These calculated values have been blurred a little, so none is exact

crystal & symmetry & case & method & remark & result \\
\hline
α-Al$_{2}$O$_{3}$ & - & complex formed by substitutional Zr on the Al site and substitutional C on the O site ($\mathrm{Zr_{Al}}$–$\mathrm{C_{O}}$) & approximate DFT-HSE06 & C_O–Zr_Al(+7) has rearranged away from the named sites; C_O–Zr_Al(+7) may not be converged; the host may rearrange around C_O–Zr_Al(+7); C_O(+6) may not be converged & pairing energy (($\mathrm{C_{O}}$-$\mathrm{Zr_{Al}}$)$^{7+}$ formed from $\mathrm{C_{O}}^{6+}$ + $\mathrm{Zr_{Al}}^{+}$, positive means attraction) -2.66 eV \\
zinc-blende GaSb & F-43m & Be on Ga's site next to Si on Sb's site & approximate DFT-HSE06 & - & pairing energy (neutral pair from neutral constituents, positive means attraction) -0.42 eV \\
diamond cubic Si & Fd-3m & Au on Si's site next to C on Si's site & approximate DFT-HSE06 & - & pairing energy (($\mathrm{Au_{Si}}$-$\mathrm{C_{Si}}$)$^{+}$ formed from $\mathrm{Au_{Si}}^{+}$ + $\mathrm{C_{Si}}^{0}$, positive means attraction) 0.55 eV \\
β-Ga2O3 & C2/m & Cl on O's site next to S on O's site & approximate DFT-HSE06 & Cl_O–S_O(+5) may not be converged; S_O(+4) may not be converged; the host may rearrange around S_O(+4) & pairing energy (($\mathrm{Cl_{O}}$-$\mathrm{S_{O}}$)$^{5+}$ formed from $\mathrm{Cl_{O}}^{+}$ + $\mathrm{S_{O}}^{4+}$, positive means attraction) -0.57 eV \\
Cu2O & Pn-3m & Na on Cu's site next to a vacancy of O & approximate DFT-HSE06 & - & pairing energy (E$_{F}$ at midgap, positive means attraction) -0.42 eV \\
monoclinic HfO2 & P21/c & Lu on Hf's site next to interstitial Li & approximate DFT-HSE06 & - & pairing energy (($\mathrm{Lu_{Hf}}$-$\mathrm{Li_{i}}$)$^{0}$ formed from $\mathrm{Lu_{Hf}}^{-}$ + $\mathrm{Li_{i}}^{+}$, positive means attraction) 0.37 eV \\
anatase O$_{2}$Ti & - & complex formed by substitutional Y on the Ti site and substitutional N on the O site ($\mathrm{Y_{Ti}}$–$\mathrm{N_{O}}$) & approximate DFT-HSE06 & - & pairing energy (($\mathrm{N_{O}}$-$\mathrm{Y_{Ti}}$)$^{+}$ formed from $\mathrm{N_{O}}^{2+}$ + $\mathrm{Y_{Ti}}^{-}$, positive means attraction) 1.01 eV \\
HfO$_{4}$Zr & #7 & complex formed by the O vacancy and substitutional C on the O site ($\mathrm{V_{O}}$–$\mathrm{C_{O}}$), alloy in an ordered configuration & approximate DFT-HSE06 & the host may rearrange around C_O(+4) & pairing energy (E$_{F}$ at midgap, positive means attraction) 0.98 eV \\
bixbyite In2O3 & Ia-3 & Zn on In's site next to a vacancy of O & approximate DFT-HSE06 & - & pairing energy (neutral pair from neutral constituents, positive means attraction) 2.97 eV \\
InGaZnO4 & P2/m & Ga on Zn's site next to N on O's site, an ordered alloy & approximate DFT-HSE06 & - & pairing energy (($\mathrm{Ga_{Zn}}$-$\mathrm{N_{O}}$)$^{0}$ formed from $\mathrm{Ga_{Zn}}^{+}$ + $\mathrm{N_{O}}^{-}$, positive means attraction) 0.93 eV \\
wurtzite GaN & P63mc & Mn on Ga's site next to O on N's site & approximate DFT-HSE06 & - & pairing energy (neutral pair from neutral constituents, positive means attraction) 2.34 eV \\
CuAu-I ordered As$_{2}$GaIn & - & complex formed by substitutional Sn on the In site and substitutional Si on the Ga site ($\mathrm{Sn_{In}}$–$\mathrm{Si_{Ga}}$), alloy in an ordered configuration & approximate DFT-HSE06 & - & pairing energy (($\mathrm{Si_{Ga}}$-$\mathrm{Sn_{In}}$)$^{2+}$ formed from $\mathrm{Si_{Ga}}^{+}$ + $\mathrm{Sn_{In}}^{+}$, positive means attraction) 0.21 eV \\